Provenance: each value below was estimated by a machine-learned model emulating the named method, and none was calculated or measured. Some random noise has been added.

For the binding energy (neutral pair relative to its separate neutral parts, positive if bound) for a complex of the H_i defect and the N_i defect at nearest-neighbour separation in SiGe, the ML-estimated HSE06 value is 3.1 eV.
For a layer of Cr(110) on a substrate of fluorite-type CaF2(111) with 3.0 atoms of H per square nanometre sandwiched between them (remark: not checked against measurements), the film-substrate work of separation (including relaxation, with the impurity remaining on the surface where it is more stable) at the ML-estimated r2SCAN level of theory is about 0.47 J/m².
System: SiGe, ordered as zinc blende (the real alloy is random) with W on the Ge sublattice sitting right next to the Au_Ge substitutional defect; functional: ML-estimated HSE06; binding energy (neutral pair relative to its separate neutral parts, positive if bound): 0.3 eV.
For substitutional C on the Si site at an interface site in the ScIr (relaxed from COD 1537629)/SiGe(110) stack (remark: an idealized interface), the ML-estimated r2SCAN interface segregation energy is about -1.0 eV.
Within ML-estimated HSE06, the complex binding energy (sum of the two neutral formation energies minus that of the neutral pair) for the nearest-neighbour configuration of C on the N sublattice and Fe at an interstitial site in wurtzite AlN comes to 4.6 eV.
The ML-estimated r2SCAN number for the energy of segregation (dopant at the optimal interface site minus dopant in the semiconductor) of Sc at an interstitial site sitting between the Pt2Ge film and the Ge(001) surface (remark: an idealized interface) is -2.94 eV.
At the ML-estimated r2SCAN+rVV10 level, the relaxed separation energy per unit area for the interface between Ag(111) and Ta3N5(110) (pseudobrookite structure) containing 4.4e14 atoms/cm² of C (remark: this method failed its lab check) is 1.2 J/m2.
For the Ag_Si substitutional defect in the first coordination shell of the Br_Si substitutional defect in SiGe, ordered as zinc blende (the real alloy is random), we find the ML-estimated HSE06 neutral-pair binding energy (positive when the pair is more stable than its separate neutral parts) to be 1.5 eV.
Within ML-estimated r2SCAN+rVV10, the work of separation after relaxation for the Al(111)/B-ended aluminium diboride-type HfB2(0001) stack with 1.2e15 O atoms per square centimetre between the layers (remark: this method has passed no lab check, and failed one on pairs that react) comes to 1.72 J/m².
Entry for the Na interstitial at the interface that SiGe(001) forms with V3Si (remark: an idealized interface): ML-estimated r2SCAN segregation energy (minimum dopant energy over interface sites minus its energy within the semiconductor) = -0.8 eV.
Within ML-estimated HSE06, the binding energy (neutral pair relative to its separate neutral parts, positive if bound) for an interstitial Li atom directly beside a single La atom replacing Ge in SiGe, ordered as zinc blende (the real alloy is random) comes to 1.7 eV.
Based on ML-estimated r2SCAN+rVV10, the relaxed work of separation (cost per unit area of detaching the film, with the impurity on the more favourable face) for an interface holding 0.50 ML of F between Cr(110) and FeB-type TiB(210) (remark: this method has passed no lab check, and failed one on pairs that react) is estimated at about 1.72 J/m².
When TiAl(101) in contact with HfO2(101) (tetragonal zirconia structure) across an interface containing an amount of Cl equivalent to 0.21 ML (remark: this method failed a lab check: a work of adhesion's change between two substrates) is treated with ML-estimated r2SCAN+rVV10, the relaxed separation work (lower of the values for leaving the impurity on the film or on the substrate) is 0.6 J/m2.
The ML-estimated r2SCAN result for the relaxed work of separation (cost per unit area of detaching the film, with the impurity on the more favourable face) of the Ru(0001)/LaAlO3(10-10) (rhombohedral perovskite structure) junction incorporating C at 0.46 monolayer coverage (remark: not checked against measurements) is about 1.3 J/m2.
